Machine-learning estimates, not calculations

Compound  Symmetry  Case  Functional  Result
beta-Si₃N₄  -  chromium–germanium complex (Crᵢ–Ge_Si)  estimated HSE06  binding energy of the complex (neutral defects, positive if bound) 0.48 eV
zincite (ZnO)  -  hydrogen–niobium complex (Hᵢ–Nb_Zn)  ML-HSE06  binding energy of the complex (Nb_Zn⁺¹ + Hᵢ⁺¹ ⇌ (Nb_Zn-Hᵢ)⁺², positive if bound) -0.43 eV
m-HfO₂  -  selenium–lanthanum complex (Se_O–La_Hf)  ML-estimated HSE06  binding energy of the complex (La_Hf⁻¹ + Se_O⁰ ⇌ (La_Hf-Se_O)⁻¹, positive if bound) 0.4 eV
3C-SiC  -  selenium–chlorine complex (Se_Si–Cl_C)  ML-predicted HSE06  binding energy of the complex (neutral defects, positive if bound) 1.76 eV
wurtzite AlN  P6₃mc, hexagonal  sodium–lanthanum complex (Naᵢ–La_Al)  ML-HSE06  binding energy of the complex (La_Al⁰ + Naᵢ⁺¹ ⇌ (La_Al-Naᵢ)⁺¹, positive if bound) 0.26 eV
α-Al₂O₃  R3̄c, rhombohedral  scandium–boron complex (Sc_Al–B_Al)  surrogate HSE06  binding energy of the complex (Fermi energy at the conduction band edge, positive if bound) 1 eV
rutile GeO₂  P4₂/mnm, tetragonal  chlorine–arsenic complex (Clᵢ–As_O)  ML-HSE06  binding energy of the complex (Fermi energy at mid-gap, positive if bound) 0.75 eV
rock-salt MgO  -  zinc–gallium complex (Zn_Mg–Ga_Mg)  ML-HSE06  binding energy of the complex (neutral defects, positive if bound) 0.2 eV
zinc-blende Si₀.₅Ge₀.₅  -  indium–indium complex (In_Si–In_Si), ordered alloy structure  ML-HSE06  binding energy of the complex (In_Si⁻¹ + In_Si⁻¹ + h⁺ ⇌ (In_Si-In_Si)⁻¹, positive if bound) -0.13 eV
α-quartz SiO₂  -  zirconium–oxygen complex (Zr_Si–O_Si)  ML-estimated HSE06  binding energy of the complex (O_Si⁻² + Zr_Si⁰ ⇌ (O_Si-Zr_Si)⁻², positive if bound) 1.55 eV
InGaZnO₄  P2/m, monoclinic  titanium–tin complex (Ti_Ga–Sn_Ga), ordered alloy structure  ML-estimated HSE06  binding energy of the complex (neutral defects, positive if bound) -0.29 eV
wurtzite GaN  P63mc  Zn on Ga's site next to Zr on Ga's site  surrogate HSE06  binding energy of the complex (Fermi energy at mid-gap, positive if bound) 0.57 eV
C  Fd-3m  B on C's site next to Sb on C's site  ML-predicted HSE06  binding energy of the complex (neutral defects, positive if bound) 6.23 eV
diamond cubic Si  -  lithium–silver complex (Liᵢ–Ag_Si)  ML-estimated HSE06  binding energy of the complex (Ag_Si⁰ + Liᵢ⁺¹ ⇌ (Ag_Si-Liᵢ)⁺¹, positive if bound) 0.42 eV
2H-WSe2  P63/mmc  Te on Se's site next to Ti on W's site  ML-predicted HSE06  binding energy of the complex (Te_Se⁰ + Ti_W⁻¹ ⇌ (Te_Se-Ti_W)⁻¹, positive if bound) 0.08 eV
cubic In₂O₃  -  oxygen–strontium complex (Oᵢ–Sr_In)  ML-HSE06  binding energy of the complex (neutral defects, positive if bound) 1.43 eV